WIr3 deposited on AlGaN2(000-1) by ML-DFT-r2SCAN -> interfacial energy 2.3 J m⁻²
TiNi deposited on CdS(10-10) by ML-DFT-r2SCAN -> interfacial energy -0.5 J m⁻²
ZrAl3 deposited on 6H-SiC(0001) by ML-DFT-r2SCAN -> interfacial energy 1.9 J m⁻²
PdGa deposited on ZnSe(110) by ML-DFT-r2SCAN -> interfacial energy 1.1 J m⁻²
Nb3Ge deposited on ZnO(000-1) by ML-DFT-r2SCAN -> interfacial energy -1.5 J m⁻²
VN deposited on GaN(0001) by ML-DFT-r2SCAN -> interfacial energy 1.1 J m⁻²
ScAu deposited on Ge(100) by ML-DFT-r2SCAN -> interfacial energy 0.2 J m⁻²
Er deposited on Ga2AsSb(110) by ML-DFT-r2SCAN -> interfacial energy -3.1 J m⁻²
ZrSi deposited on α-Ga2O3(0001) by ML-DFT-r2SCAN -> interfacial energy -2.8 J m⁻²
MgY deposited on H-terminated diamond(100) by ML-DFT-r2SCAN -> interfacial energy 1.1 J m⁻²
YGa deposited on GaSb(110) by ML-DFT-r2SCAN -> interfacial energy -0.1 J m⁻²
Ta3Sb deposited on InGaAs2(110) by ML-DFT-r2SCAN -> interfacial energy 0.9 J m⁻²
CaGe deposited on Ge(100) by ML-DFT-r2SCAN -> interfacial energy 0.5 J m⁻²
V3Sn on N-terminated diamond(001) by ML-DFT-r2SCAN -> interfacial energy 2.1 J m⁻²
WIr3 deposited on Ge(111) by ML-DFT-r2SCAN -> interfacial energy 1.1 J m⁻²
Ni deposited on Si(110) by ML-DFT-r2SCAN -> interfacial energy -1.5 J m⁻²
Mo2N deposited on InAlP2(001) by ML-DFT-r2SCAN -> interfacial energy 0.9 J m⁻²
ScCu deposited on N-terminated diamond(111) by ML-DFT-r2SCAN -> interfacial energy 3.1 J m⁻²
Rh3Te2 deposited on AlN(10-10) by ML-DFT-r2SCAN -> interfacial energy 2.2 J m⁻²
Rh2P deposited on Si(110), with interfacial F by ML-DFT-r2SCAN -> interfacial energy -0.8 J m⁻²
PtAl2 on Si(110) by ML-DFT-r2SCAN -> interfacial energy 1.0 J m⁻²
Gd deposited on InAs(110) by ML-DFT-r2SCAN -> interfacial energy -3.5 J m⁻²
YIr2 deposited on c-BN(110) by ML-DFT-r2SCAN -> interfacial energy 3.7 J m⁻²
Er3Si5 on GaAs(001) by ML-DFT-r2SCAN -> interfacial energy 0.0 J m⁻²
YIr2 on 4H-SiC(000-1) by ML-DFT-r2SCAN -> interfacial energy 1.2 J m⁻²
Pd2Ga deposited on InP(110) by ML-DFT-r2SCAN -> interfacial energy 0.7 J m⁻²
CaAl2 deposited on InGaP2(110) by ML-DFT-r2SCAN -> interfacial energy -0.3 J m⁻²
Zr5Pb3 deposited on AlP(001) by ML-DFT-r2SCAN -> interfacial energy 0.1 J m⁻²
ScCu2Ga deposited on ZnTe(110) by ML-DFT-r2SCAN -> interfacial energy 0.0 J m⁻²
ScSb deposited on ZnS(001) by ML-DFT-r2SCAN -> interfacial energy -0.4 J m⁻²
TiNi3 deposited on Si(100) by ML-DFT-r2SCAN -> interfacial energy 0.5 J m⁻²
LaCu2 deposited on BP(110) by ML-DFT-r2SCAN -> interfacial energy 0.0 J m⁻²